These calculated values have been blurred a little, so none is exact.

The approximate r2SCAN number for the segregation energy from bulk In0.5Al0.5As of Zn in place of Al, Ga or In at the interface of In0.5Al0.5As on In0.5Ga0.5As(001) (0.72×10¹⁴ per cm²) is about -0.20 eV.
We report the approximate HSE06 E_seg (from bulk Si) for boron occupying Ge or Si lattice sites at the interface of Si0.5Ge0.5 on (001)-oriented silicon (1.69×10¹⁴ cm⁻²) (remark: the alloy is an ordered stand-in) as -0.23 eV.
The approximate r2SCAN result for the E_seg (from bulk Si) of Li as an interstitial at the interface of Ge on Si(110) (0.8×10¹⁴ per cm²) is -0.2 eV.
Entry for magnesium replacing germanium or silicon at the interface of Si0.5Ge0.5 grown on (001)-oriented germanium (0.78×10¹⁴ cm⁻²) (remark: the alloy is an ordered stand-in): approximate r2SCAN E_seg (from bulk Ge) = about 0.06 eV.
The value we adopt for the approximate r2SCAN segregation energy from bulk GaAs of Zn in place of Ga or In at the interface of In0.25Ga0.75As on GaAs(001) (1.56×10¹⁴ per cm²) is -0.21 eV.
With the approximate r2SCAN functional, the segregation energy from bulk Si0.5Ge0.5 for Cu as an interstitial at the interface of Si0.5Ge0.5 on Si(110) (1.19×10¹⁴ per cm²) (remark: the alloy is an ordered stand-in) works out to -0.2 eV.
With exchange and correlation described by approximate HSE06, the E_seg (from bulk Si) for Na in an interfacial interstitial site of the Ge-on-Si(110) heterostructure (1.59×10¹⁴ cm⁻²) is about -0.35 eV.
Approximate r2SCAN segregation energy from bulk Si0.5Ge0.5 for zinc occupying Ge or Si lattice sites at the interface of Si0.5Ge0.5 on (001)-oriented silicon (0.84×10¹⁴ cm⁻²) (remark: the alloy is an ordered stand-in): 0.01 eV.
Note on Bi_As at the In0.5Al0.5As/In0.5Ga0.5As(001) interface (1.44×10¹⁴ cm⁻²): segregation energy from bulk In0.5Ga0.5As with approximate r2SCAN is -0.1 eV.
The segregation energy from bulk InP that approximate r2SCAN assigns to C in place of As or P at the interface of In0.5Ga0.5As on InP(001) (1.43×10¹⁴ per cm²) is -0.2 eV.
The table lists the approximate r2SCAN segregation energy from bulk Si0.75Ge0.25 for Bi in place of Ge or Si at the interface of Si on Si0.75Ge0.25(001) (0.83×10¹⁴ per cm²) (remark: the alloy is an ordered stand-in) as 0.00 eV.
In the approximate r2SCAN description of O as an interstitial at the interface of Ge on Si0.25Ge0.75(001) (0.79×10¹⁴ per cm²) (remark: the alloy is an ordered stand-in), the segregation energy from bulk Si0.25Ge0.75 is 0.04 eV.
With exchange and correlation described by approximate HSE06, the E_seg (from bulk Si) for an interstitial Cu atom at the Si0.5Ge0.5-on-Si(001) interface (1.69×10¹⁴ cm⁻²) (remark: another sort of site lies lower; the alloy is an ordered stand-in) is -0.04 eV.
For Bi in place of N at the interface of AlN on GaN(0001) (2.85×10¹⁴ per cm²), the segregation energy from bulk AlN at the approximate r2SCAN level of theory is about -2.1 eV.
For the Ge/Si(110) heterojunction with Se on an interfacial Ge or Si site (1.59×10¹⁴ cm⁻²), we find the approximate HSE06 E_seg (from bulk Ge) to be 0.09 eV.
In the case of Pb in place of Ge or Si at the interface of Ge on Si0.25Ge0.75(001) (1.59×10¹⁴ per cm²) (remark: the alloy is an ordered stand-in), the segregation energy from bulk Si0.25Ge0.75 from approximate HSE06 is 0.03 eV.
